According to ML-r²SCAN+rVV10 with HSE06 band edges, Ag(111) on top of Ta₃N₅(011) has an Ec − EF at the interface of 0.03 eV.

At the ML-r2SCAN level, amorphous molybdenum-germanium (44 at.% Mo and 56 at.% Ge) (remark: a learned potential made the glass) shows a volumetric mass density of 8.10 g/cm^3.

At the ML-r2SCAN level, ZrAg₁₃Pd₃Au₂ (P1̄, no. 2) shows a resistivity ρ at 300 K of 11.3 μΩ·cm.

According to ML-r²SCAN+rVV10, amorphous Sn₁₅.₈Ga₁₆.₂Al₄.₈O₆₃.₂ (remark: a learned potential made the glass) has an energy of formation ΔEf of -2.02 eV atom⁻¹.

At the ML-r²SCAN+rVV10 level, Al(111) on top of Ti-terminated Ti₃SiC₂(0001) (remark: this method failed a lab check) shows an ideal work of separation of 3.78 J/m^2.

According to ML-r²SCAN+rVV10, C14H14ClNO4 (Pm) has an electron band mass of 7.6 mₑ.

According to ML-r²SCAN with hybrid band edges, amorphous Pr0.6Al0.4O0.91N0.39 on 4H-SiC (remark: a learned potential made the glass; this method failed a lab check; 4f levels left out) has a conduction-band offset ΔEc (Pr₀.₆Al₀.₄O₀.₉₁N₀.₃₉ relative to 4H-SiC) of 0.11 eV.

At the ML-r²SCAN+rVV10 with HSE06 band edges level, the monolayer arsenene/Co(0001) interface (remark: this method failed a lab check) shows an Ec − EF at the interface of 0.74 eV.

According to ML-r2SCAN, a neutral missing calcium atom in Ca₂MgIn₂ (C2/m, no. 12) (Ca-rich limit) has an E_f of 2.00 eV.

At the ML-r²SCAN+rVV10 level, Mo2TeO2S (P3m1) shows a Drude plasma frequency of 1.16 eV.

At the ML-r2SCAN level, TiNbSn₂Sb₂ (P4mm, no. 99) shows a Drude plasma frequency of 2.58 eV.

According to ML-r²SCAN with HSE06 band edges, α-FeSi₂ in contact with Cd₂SeTe(110) (remark: this method failed a lab check) has an Ec − EF at the interface of -0.05 eV.

At the ML-r2SCAN level, a dilute Ge solute in Ta (Im-3m) shows a heat of solution ΔH_sol from the pure element of -0.56 eV.

According to ML-rev-vdW-DF2, CdSbBr (Cmcm, no. 63) has a heat of formation of -0.36 eV atom⁻¹.

According to ML-r²SCAN+rVV10, the monolayer BiOBr/Rh(111) interface has an unrelaxed work of separation W_sep of 0.60 J/m^2.

At the ML-HSE06 + SOC level, the interface of Mg₀.₂₅Zn₀.₇₅Se with Al₀.₃₇₅In₀.₆₂₅As, coherently strained to (001)-oriented GaAs (remark: this method failed a lab check) shows an electron barrier from Zn₀.₇₅Mg₀.₂₅Se into In₀.₆₂₅Al₀.₃₇₅As of -0.20 eV.

According to ML-r2SCAN, HgAlGaS₄ (Imm2, no. 44) has a bulk modulus B0 of 43.4 GPa.

At the ML-r2SCAN level, Ca₄O₄SeS₂ (Amm2, no. 38) shows a mean κ_lat at 300 K with no phonon–isotope scattering (r2SCAN phonon BTE) of 3.5 W/m-K.

According to ML-r2SCAN, the (010) face of ScMgPt₂Ga₄ (Amm2, no. 38) has a workfunction of 4.11 eV.

According to ML-r²SCAN+rVV10, the interchange of one Cu atom and one C atom in CuC₅ (P3̄m1, no. 164) (charge: 0) has an E_f (close antisite pair) of 3.93 eV.

According to ML-r²SCAN+rVV10, Cs₁₁K₃CdTe₆Se₂ (P6̄2c, no. 190) (remark: without LO-TO splitting) has a highest phonon wavenumber at q = 0 (without LO–TO splitting) of 156 cm⁻¹.

According to ML-HSE06 + SOC, the interface of Cd₀.₆₈₇₅Zn₀.₃₁₂₅Se with InP₀.₁₈₇₅As₀.₈₁₂₅, coherently strained to (001)-oriented InP (remark: this method failed a lab check) has an electron barrier from Zn₀.₃₁₂₅Cd₀.₆₈₇₅Se into InAs₀.₈₁₂₅P₀.₁₈₇₅ of -0.23 eV.

According to ML-r²SCAN+U, Mn₆Br₁₃Cl₇ (Pmm2, no. 25) has an estimated VBM–CBM gap of 0.00 eV.

At the ML-r²SCAN+D3 level, amorphous germanium-antimony-tellurium-selenium (15 at.% Ge, 40 at.% Sb, 29 at.% Te and 16 at.% Se) (remark: a learned potential made the glass) shows an estimated band gap Eg excluding band-tail states of 1.02 eV.